{"compound": "non-crystalline Ge0.52Si0.48O2", "method": "ML-r2SCAN+rVV10", "remark": "a learned potential made the glass", "E-modulus [GPa]": 54}
{"compound": "NiAuSc2", "space_group": "No. 164", "system": "(10-10) surface", "method": "ML-r2SCAN", "E_vac − EF [eV]": 3.21}
{"compound": "Sr0.5Pb0.5Hf0.25Ge0.75O3/YAl0.75In0.25O3 on Sr0.5Pb0.5Hf0.25Ge0.75O3(001)", "method": "an ML model of a dielectric-dependent hybrid + spin-orbit coupling", "remark": "this method failed a lab check", "ΔEc (YAl0.75In0.25O3 relative to Sr0.5Pb0.5Hf0.25Ge0.75O3) [eV]": 2.49}
{"compound": "tetragonal WO3(001) deposited on tetragonal SmSF(001)", "method": "ML-r2SCAN+rVV10 with HSE06 band edges", "remark": "4f levels left out", "ΔEv (WO3 relative to SmSF) [eV]": -1.84}
{"compound": "LaRuRhSn", "space_group": "F-43m", "method": "ML-r2SCAN", "formation energy per atom [eV atom⁻¹]": -0.38}
{"compound": "Cs2RbVCl6", "space_group": "No. 225", "method": "ML-HSE06", "predicted E_gap [eV]": 3.13}
{"compound": "Ni5Zn3Ga2", "space_group": "P2/m", "method": "ML-r2SCAN, quasi-harmonic to first order", "r²SCAN orientation-averaged coefficient of linear thermal expansion at 300 K [10⁻⁶/K]": 14.2}
{"compound": "film of Rh(001) on RuB2(110)", "method": "ML-r2SCAN+rVV10", "remark": "this method failed a lab check", "interfacial work of separation [J/m²]": 4.96}
{"compound": "Cs6Ba5F16", "space_group": "No. 132", "system": "(100) surface", "method": "ML-r2SCAN", "ionization energy [eV]": 6.11}
{"compound": "RaPdSn", "space_group": "No. 198", "system": "(100) surface", "method": "ML-PBEsol", "E_vac − EF [eV]": 3.03}
{"compound": "amorphous N27Ti27Mg27Cu19", "method": "ML-r2SCAN", "remark": "a learned potential made the glass; the modulus is about 15% above a fully relaxed glass's", "E-modulus [GPa]": 106}
{"compound": "film of Ir(111) on HfGeO4(001)", "method": "ML-r2SCAN+rVV10", "remark": "this method failed a lab check", "interfacial work of separation [J/m²]": 1.25}